Estimates from a network trained on simulations for possibly hypothetical materials (not calculations).

With ML-r2SCAN meta-GGA, we obtain for Y3Cu10SiPd2 (space group Immm, no. 71) a B0 of 123 GPa.

Calculations on the (001) surface plane of La5SbSe4 (space group Immm, no. 71) with ML-r2SCAN meta-GGA yield a specific surface energy of 0.66 J m⁻².

Calculations on the (01-2) surface of CsSn4OsO11 (space group P-1) with an ML model of the study of adsorption in HSE06 (starting from r2SCAN's structures) yield a HSE06-calculated hydrogen adsorption energy ΔE_H of -1.48 eV.

With ML-r2SCAN meta-GGA, we obtain for Hf5ThSi4 (space group Amm2, no. 38) a shear modulus G of 87 GPa.